Approximate values from a learned model for known or invented materials (not calculations):

Formula & Symmetry & System & Functional & Valence band maximum below the vacuum level [eV] \\
\hline
Co5 Na3 O9 & C2/c, monoclinic & (010) face & ML-r²SCAN & 3.68 \\
Be1 N2 Ti1 & Fd-3m, cubic & (100) face & ML-r²SCAN & 4.77 \\
ZnCl2 (zinc chloride) & Ibam, orthorhombic & (021) face & ML-r2SCAN+rVV10 & 8.05 \\
Al1 Cu8 In7 O16 & C2/m, monoclinic & (10-1) face & ML-r²SCAN & 4.87 \\
RaPt2S4 & P21/m & (10-1) surface & ML-r2SCAN+rVV10 & 4.49 \\
C1 La2 Mg3 O4 & Cm, monoclinic & (10-1) face & ML-r²SCAN & 3.05 \\
Cs1 K2 O8 Sc1 V2 & P-3m1, trigonal & (0001) face & ML-r²SCAN & 6.02 \\
Bi2 Na5 Sc3 Se10 & C2, monoclinic & (20-1) face & ML-r2SCAN+rVV10 & 5.07 \\
KLiMoO4 (lithium potassium molybdate) & P3m1, trigonal & (11-20) face & ML-r²SCAN & 7.17 \\
Al1 At1 Cr1 O6 Ta1 & Cc, monoclinic & (010) face & ML-r²SCAN & 5.58 \\
Hf1 Nb4 O8 & P6_3/mmc, hexagonal & (10-10) face & ML-r²SCAN & 3.81 \\
Cu1 In3 O6 & P-1, triclinic & (1-10) face & ML-r²SCAN & 6.55 \\